{"compound": "SnTa₃Se₆", "space_group": "No. 193", "method": "ML-r²SCAN", "bulk modulus [GPa]": 59}